ordered Mg$_{0.75}$Zn$_{0.25}$O (space group P4/mmm), carbon at the oxygen position (C$_{O}$); ML-DFT-HSE06 (remark: further charges may be stable); transition level above valence band (+1/0): 1.53 eV
NaSrCdAlTe$_4$ (space group Pc); ML-DFT-r2SCAN; electronic permittivity: 5.90
CoPd$_6$Ag (space group P4/mmm); ML-DFT-r2SCAN; bulk modulus: 172 GPa
HoPt3B2 (space group P6/mmm); ML-DFT-r2SCAN; bulk modulus: 223 GPa
La$_4$RhAu (space group P4/mcc); ML-DFT-PBEsol; shear modulus: 11.3 GPa
Ba$_5$Ga$_2$Si (space group I4/mcm); ML-DFT-r2SCAN; predicted band gap: 0.00 eV
S$_{28}$Sb$_8$Te$_{64}$ glass; ML-r2SCAN+D3 (remark: a learned potential made the glass); formation energy: 0.06 eV/atom
Sc$_3$In$_5$Sn$_2$Ir$_4$Rh$_6$ (space group Fm-3m), neutral rhodium vacancy (V$_{Rh}$), Rh-rich regime; ML-DFT-r2SCAN; formation energy: 0.30 eV
CaBi$_2$SiO$_6$ (space group Pnma); ML-r2SCAN0; electronic permittivity: 3.75
Pr7NdO12 (space group P3121); ML-DFT-r2SCAN; bulk modulus: 128 GPa
Sn(101) contact to Bi$_2$Te$_3$ monolayer; ML-r2SCAN+rVV10; unrelaxed work of separation: 0.41 J/m²
Ir (space group Fm-3m), dilute S solute; ML-DFT-r2SCAN; heat of solution from its element: 2.83 eV
ScNbW$_2$C$_4$ (space group Pnnm); ML-DFT-r2SCAN; bulk modulus: 313 GPa
CeTiZn2Cd2Se8 (space group P-1); ML-r2SCAN+rVV10 (remark: without LO-TO splitting); highest zone-center phonon frequency: 267 cm⁻¹
Pm-3m VRh3(110) on P3121 GaPO4(0001); ML-r2SCAN+rVV10 with HSE06 band edges (remark: this method failed a lab check); electron barrier: 2.24 eV
Pd$_2$Si in contact with H-terminated diamond(001); ML-DFT-r2SCAN; interface energy: 1.57 J/m²